{"compound": "Pr3NdHfSi3O14", "space_group": "Amm2", "system": "interstitial O", "method": "an ML model of the study of a defect (r²SCAN, against HSE06's band edges)", "remark": "further charges may be stable", "defect's formation energy in mid-gap, under the growth that favours it [eV]": 1.50}
{"compound": "ScTlO2", "space_group": "P63/mmc", "method": "ML-r2SCAN meta-GGA", "energy of formation [eV/atom]": -2.54}
{"compound": "P4/nmm CaHCl(001) on I-42m Zr3GeO8(101)", "method": "ML-r²SCAN+rVV10 with HSE06 band edges", "valence offset (film less substrate) [eV]": -0.03}
{"compound": "GdPtGe2", "space_group": "Immm", "method": "ML-r2SCAN meta-GGA", "predicted band gap [eV]": 0.00}
{"compound": "LiMg", "space_group": "Fd-3m", "method": "ML-r²SCAN, from the Fermi surface", "mean plasma frequency [eV]": 7.18}
{"compound": "β-Al0.75In0.5Ga0.75O3/β-In0.25Al0.75GaO3 interface on a (010) β-Al1.5Ga0.5O3 substrate", "method": "an ML model of a dielectric-dependent hybrid+SOC", "remark": "this method failed a lab check", "hole barrier from the first layer into the second [eV]": 0.07}
{"compound": "Sb3O2Cl5 (010)", "space_group": "P2/c", "method": "ML-r²SCAN+rVV10", "ionization energy [eV]": 7.28}
{"compound": "Yb2CrO6", "space_group": "C2/c", "method": "ML-r²SCANh", "static permittivity": 14.1}
{"compound": "amorphous Al46Mg25Si16Ti13 oxide", "method": "ML-r2SCAN meta-GGA", "remark": "a learned potential made the glass", "formation energy [eV/atom]": -3.05}
{"compound": "Sr6ZnBi2 (10-10)", "space_group": "P-62m", "method": "ML-r²SCAN+rVV10", "work function [eV]": 2.53}
{"compound": "K2(ClO4)Cl", "space_group": "P4/nmm", "method": "ML-r2SCAN meta-GGA", "energy of formation [eV/atom]": -0.83}
{"compound": "LiTaSiO5", "space_group": "P21/c", "method": "ML-G0W0 with spin-orbit coupling", "predicted band gap [eV]": 6.52}